Estimates for ideal, clean interfaces

With ML-predicted r²SCAN+rVV10, we obtain for the cubic Cr (100)/rhombohedral GeTe (11-20) interface (remark: this method failed a lab check: work of separation) an ideal work of separation of 2.1 J m-2. With ML-predicted r²SCAN+rVV10, we obtain for the cubic YPt3 (100)/cubic TmMg (110) interface an ideal work of separation of 4.4 J m-2.